These calculated values have been blurred a little, so none is exact

| Crystal | System | Theory | Result |
|---|---|---|---|
| α-Al2O3 | O vacancy paired with the O vacancy | approximate HSE06 | stabilization energy of the pair in v_O(-1) + v_O(0) → v_O–v_O(-1) 1.38 eV |
| monoclinic HfO2 | Cu interstitial beside a Ca_Hf substitution | approximate HSE06 | Fermi-level-dependent binding energy at mid-gap 1.09 eV |